Task: estimate the ML-r2SCAN+rVV10 result for an Al<sub>3</sub>Sc(111)/LiCl(001) stack.
Answer: spacing 3.07 Å

Task: estimate the ML-r2SCAN+rVV10 result for Mo(110) on CaMoO4(001) (scheelite structure).
Answer: spacing 1.55 Å

Q: What does ML-r2SCAN+rVV10 give for a Cu(001)/SrMoO<sub>4</sub>(112) stack?
A: The spacing is 1.39 Å.

Q: What does ML-r2SCAN+rVV10 give for an Ir(001)/Hf-terminated HfB<sub>2</sub>(0001) stack?
A: The spacing is 2.24 Å.

Task: estimate the ML-r2SCAN+rVV10 result for Hf(0001) on Mg-ended KMgF3(001) (cubic perovskite structure).
Answer: spacing 2.39 Å

Q: What does ML-r2SCAN+rVV10 give for a Ti(0001)/layered boron nitride-structured BN(0001) stack?
A: The spacing is 2.00 Å.

Q: What does ML-r2SCAN+rVV10 give for a CuAu(101)/Mo<sub>2</sub>N(101) stack?
A: The spacing is 1.87 Å.

Task: estimate the ML-r2SCAN+rVV10 result for an Ir(111)/YVO<sub>4</sub>(100) stack.
Answer: spacing 2.05 Å

Q: What does ML-r2SCAN+rVV10 give for a CuZn(110)/4H-structured SiC(10−10) stack?
A: The spacing is 1.71 Å.

Q: What does ML-r2SCAN+rVV10 give for a Ni(111)/TiN(001) stack?
A: The spacing is 2.10 Å.

Task: estimate the ML-r2SCAN+rVV10 result for RuAl(110) on BeO(10−10) (wurtzite structure).
Answer: spacing 2.22 Å

Q: What does ML-r2SCAN+rVV10 give for an Os(0001)/Sr-terminated SrVO<sub>3</sub>(001) stack?
A: The spacing is 3.26 Å.